Estimates, from a fitted model

We note that Na2U3Te2O14 has an ML-estimated volume per atom of 15.7 Å^3. The room-temperature ML-estimated atomic volume in TaUKO6 is 15.02 Å³.